{"compound": "FrVO2F2", "space_group": "No. 4", "method": "ML-DFT (r2SCAN)", "remark": "without LO-TO splitting", "ω_max(Γ) [cm^-1]": 990}
{"compound": "BaGe2P2", "space_group": "P42mc", "system": "Te on P's site", "method": "ML-hybrid DFT (HSE06)", "remark": "further charges may be stable", "(+/0) donor level above the valence band [eV]": 1.20}
{"compound": "Cu(111)/PdSi(011) interface", "method": "ML-r2SCAN+rVV10", "remark": "this method failed a lab check", "work of interfacial separation per unit area [J m-2]": 2.83}
{"compound": "PdCoO2(01-12) (R-3m)/SrGa4(101) (I4/mmm) stack", "method": "ML-r2SCAN+rVV10", "remark": "this method failed a lab check", "interface separation energy [J m-2]": 2.01}
{"compound": "Zn0.47Sn0.3In0.23Ox glass", "method": "ML-r2SCAN+rVV10", "remark": "a learned potential made the glass", "elastic modulus [GPa]": 110}
{"compound": "Ge0.39Si0.24P0.22B0.15O2.04 glass", "method": "ML-r2SCAN+rVV10", "remark": "a learned potential made the glass", "mass density [g/cm³]": 2.91}
{"compound": "SrSnO3/KSb0.5Nb0.5O3 heterostructure, coherently strained to (001)-oriented PbSnO3", "method": "an ML model of a dielectric-dependent hybrid+SOC", "remark": "this method failed a lab check", "barrier height for holes going from the first layer to the second layer [eV]": -0.34}
{"compound": "Ir(110)/α-In2Se3 monolayer (tetrahedral In down) junction", "method": "ML-r2SCAN+rVV10 with HSE06 band edges", "remark": "this method failed a lab check", "ΦBn [eV]": 0.11}
{"compound": "magnesium telluromolybdate", "space_group": "No. 18", "system": "carbon at the oxygen position (CO)", "method": "ML-r2SCAN+rVV10 with HSE06 band edges", "remark": "further charges may be stable", "(+/0) donor level above the valence band [eV]": 2.68}
{"compound": "Cu2S(100) (P43212)/Sr2TiO4(001) (I4/mmm) stack", "method": "ML-r2SCAN+rVV10", "remark": "this method failed a lab check", "interface separation energy [J m-2]": 0.78}
{"compound": "Cs2CuCoCl6", "space_group": "I4/mmm", "method": "ML-DFT (r2SCAN)", "conduction-band effective mass [m₀]": 1.29}
{"compound": "cesium chlorochromate", "space_group": "No. 62", "method": "ML-r2SCAN and HSE06", "high-frequency dielectric constant ε∞": 2.62}